# Learned estimates of DFT results for possibly hypothetical materials

Formula  Symmetry  Functional  Result
BeFeTi4O10  Amm2, no. 38  ML-r2SCAN+U and HSE06  magnitude of the hydrostatic piezoelectric coefficient d_h 0.74 pC/N
MgTi6Ga6Pd3Au2  Cmmm, no. 65  ML-r2SCAN meta-GGA  reflectance at a wavelength of 450 nm 49.8 %